{"formula": "nickel-cobalt-iron-boron metallic glass (50 at.% Ni, 27 at.% Co, 11 at.% Fe and 12 at.% B)", "xc": "ML-DFT-r2SCAN", "remark": "a learned potential made the glass", "⟨CN⟩": 12.2}
{"formula": "amorphous silver-germanium-selenium-sulfur (27 at.% Ag, 3 at.% Ge, 54 at.% Se and 16 at.% S)", "xc": "ML-r2SCAN+rVV10", "remark": "a learned potential made the glass", "⟨CN⟩": 3.6}